Estimated by a model fitted to DFT

HfO2 in Pca2_1, P replacing O adjacent to vanadium in an interstitial position
functional: surrogate HSE
pairing energy for neutral defects (isolated defects minus complex): 2.66 eV

silicon, single Mn interstitial directly beside In substituting for Si
functional: ML-HSE06
association energy for In_Si(-1) + Mn_i(+1) → In_Si–Mn_i(0): 0.71 eV